Estimates for ideal, clean interfaces

Compound, Functional, Remark, Work of separation [J/m²]
orthorhombic BiTi₈O₇(010) on cubic Pd(100), ML-estimated r2SCAN+rVV10, -, 3.29
F-43m AlAs(111)B on Fddd RuAl2(001), ML-estimated r2SCAN+rVV10, -, 1.93
cubic Co₂FeAl(111) on orthorhombic NiGe(011), ML-estimated r2SCAN+rVV10, -, 3.42
Al(111) on Sr-ended SrVO3(001) (cubic perovskite structure), ML-estimated r2SCAN+rVV10, "this method has passed no lab check, and failed one on pairs that react", 0.86